Values estimated by a neural network for known or invented materials (not first-principles results).

Ac2MgMn3B8 (P-6m2) by ML-r²SCAN -> absolute value of the spin polarization at EF 0 %
Sr5RhGa4 (P4/mmm) by ML-r²SCAN -> universal anisotropy factor AU 0.8